{"formula": "Ba2CuSe3", "sg": "P4/nmm", "case": "(110) surface", "xc": "ML-r²SCAN", "vacuum work function [eV]": 4.46}
{"formula": "TmAuIn", "sg": "P-62m", "xc": "ML-r²SCAN", "room-temperature resistivity [micro-ohm cm]": 32.4}
{"formula": "fcc Ga", "case": "dilute-limit P incorporation", "xc": "ML-r²SCAN", "solution enthalpy referenced to the pure solute element [eV]": 0.72}
{"formula": "CaZn2Cd2S5", "sg": "P-1", "xc": "ML-r2SCAN+rVV10", "effective mass of holes [m_0]": 1.25}